Surrogate-model predictions for known or invented materials

With ML-r²SCAN, we obtain for a largely disordered Ta3Ca/HfSiO4 stack, interfacial oxygen 2 nm⁻² (remark: a learned potential made the glass) a unrelaxed work of separation of 2.9 J/m². With ML-r²SCAN, we obtain for a largely disordered Al3Ir/Al2O3 stack (remark: a learned potential made the glass) a unrelaxed work of separation of 2.3 J/m². Calculations on Sc on amorphous Al2O3 with ML-r²SCAN (remark: a learned potential made the glass) yield a unrelaxed work of separation of 4.6 J/m². Calculations on a Ru3Ni/ZrO2 stack with ML-r²SCAN (remark: a learned potential made the glass) yield a unrelaxed work of separation of 2.1 J/m². With ML-r²SCAN, we obtain for a crystalline NbSnC2/Al2O3 stack, interfacial oxygen 2 nm⁻² (remark: a learned potential made the glass) a unrelaxed work of separation of 1.9 J/m². With ML-r²SCAN, we obtain for an Al3Ba/SiO2 stack (remark: a learned potential made the glass) a unrelaxed work of separation of 1.5 J/m². With ML-r²SCAN, we obtain for an InNb/Al2O3 stack (remark: a learned potential made the glass) a unrelaxed work of separation of 0.5 J/m². Calculations on crystalline Mo3Sc on amorphous Al2O3 with 2 O/nm² between them with ML-r²SCAN (remark: a learned potential made the glass) yield a unrelaxed work of separation of 3.1 J/m².